Estimates for ideal, clean interfaces

estimated r2SCAN+rVV10 predicts that ThSiO4 (100) grown on hexagonal MoTe2 (0001) has an ideal work of separation (W_sep) of 0.4 J/m2.
estimated r2SCAN+rVV10 predicts that Na3OCl (100) grown on monoclinic Al2O3 (100) has an ideal work of separation (W_sep) of 0.7 J/m2.
estimated r2SCAN+rVV10 gives CaSO4 (100) grown on LuVO4 (100) an ideal work of separation (W_sep) of 1.3 J/m2.
estimated r2SCAN+rVV10 predicts that Os (0001) grown on BaSnO3 (100) (remark: this method failed a lab check: work of separation) has an ideal work of separation (W_sep) of 2.3 J/m2.
estimated r2SCAN+rVV10 gives Fm-3m Al(111) on Pnma IrGe(001) an ideal work of separation (W_sep) of 2.7 J/m2.
estimated r2SCAN+rVV10 gives Ti5Al2C3 (0001) grown on NbIr3 (100) an ideal work of separation (W_sep) of 6.2 J/m2.
estimated r2SCAN+rVV10 gives Pbcn W2C(010) on P6/mmm ZrB2(10-11) an ideal work of separation (W_sep) of 4.4 J/m2.
estimated r2SCAN+rVV10 predicts that VP (10-10) grown on Mo2C (010) has an ideal work of separation (W_sep) of 3.6 J/m2.